Approximate values from a learned model for possibly hypothetical materials

We ran ML-r2SCAN+rVV10 with HSE06 band edges on I on Se's site in CsAs2Se3 [Pnma] (remark: further charges may be stable) and found that its ε(0/+) − Ev is 1.28 eV.
When a Ba_i center in BaHf(AsO4)2 [C2/m] is calculated with ML-HSE06 (remark: further charges may be stable), the ε(0/+) − Ev is 4.52 eV.
When a Ga_Mg center in Cu2MgGeTe4 [I-42m] is calculated with ML-HSE06 (remark: further charges may be stable), the ε(0/+) − Ev is 0.88 eV.
When a V_O center in Sr3SnO5 [Imma] is calculated with ML-DD-RSH-CAM (remark: further charges may be stable), the ε(0/+) − Ev is 4.18 eV.
When a V_O center in MgLu2O4 [Pnma] is calculated with ML-r2SCAN with HSE06 band edges (remark: further charges may be stable), the ε(0/+) − Ev is 4.00 eV.
When N on S's site in PtS2 [R-3m] is calculated with ML-HSE06 (remark: further charges may be stable), the ε(0/+) − Ev is 0.12 eV.
We ran ML-HSE06 on a Sr_Ca center in CaLaAgTe3 [P21/m] (remark: further charges may be stable) and found that its ε(0/+) − Ev is 0.01 eV.
We ran ML-DD-RSH-CAM on interstitial Rh in LiTiRhSi [F-43m] (remark: further charges may be stable) and found that its ε(0/+) − Ev is 0.76 eV.